Approximate values from a learned model for real and hypothetical materials:

| Formula | Space group | Case | Theory | Remark | Result |
|---|---|---|---|---|---|
| LaBeO4 | I41/a | - | ML-r2SCAN+U | - | formation energy -2.5 eV/atom |
| Al0.0625Ga0.9375As0.5625Sb0.4375/ZnTe0.6875S0.3125 interface (substrate: AlP0.625Sb0.375(001)) | - | - | ML-HSE06 with spin–orbit coupling | this method failed a lab check | Ev(first layer) - Ev(second layer) 0.6 eV |
| IrTi on top of amorphous HfO2 | - | - | ML-r²SCAN | a learned potential made the glass | work of separation with slabs frozen at the interface geometry 3.3 J/m² |
| R-3m PtCoO2(0001) on P21/c La2SiO5(010) | - | - | ML-r2SCAN+rVV10 with HSE06 band edges | this method failed a lab check | Schottky barrier to the conduction band 3.2 eV |
| RbCoZnAs2 | Cccm | (011) surface | ML-r²SCAN | - | surface energy per unit area 0.4 J/m² |
| Ca2HfCoP2WO12 | P-3m1 | - | ML-GW (G₀W₀@r2SCAN) | - | predicted band gap Eg 2.4 eV |
| (110) Cs2SnTe5 surface | I4/mcm | from the bulk band edges | ML-r2SCAN+rVV10 | - | ionisation energy 3.1 eV |
| Au | Fm-3m | dilute Ag solute | ML-r²SCAN | - | heat of solution with respect to the pure elemental solute -0.2 eV |
| Zr2Ni2Sb | P4/mbm | - | ML-r²SCAN | - | Drude plasma frequency 3.1 eV |
| Sr7CaY16V8O40 | P2_1 | - | ML-r2SCAN+U | - | mh* 16 m_0 |
| Ge/Ge0.28125Si0.71875 interface (substrate: Si(001)) | - | - | ML-HSE06 with spin–orbit coupling | this method failed a lab check | Ev(first layer) - Ev(second layer) 0.8 eV |
| β-Ga1.75Al0.25O3/β-Al0.75In0.5Ga0.75O3 interface (substrate: β-Al0.75In0.25GaO3(010)) | - | - | an ML model of a dielectric-dependent hybrid with spin–orbit coupling | this method failed a lab check | Ec(second layer) - Ec(first layer) -0.3 eV |
| Mg3P2(110) (Ia-3)/AgAlS2(101) (I-42d) interface | - | - | ML-r2SCAN+rVV10 with HSE06 band edges | - | Ev(film) - Ev(substrate) 0.6 eV |
| Mg2Si3SnB11P5 | I-4 | - | ML-r²SCAN | - | directionally averaged lattice thermal conductivity κl at room temperature for a monoisotopic composition (Peierls–Boltzmann equation, r2SCAN) 16 W/m-K |
| film of BeCu on Ge(100) | - | - | ML-r²SCAN | - | interfacial energy per unit area (γ_int) 1.3 J/m² |
| Sc17Al4Si9N33 | F-43m | - | ML-r²SCAN | - | me* 0.7 m_0 |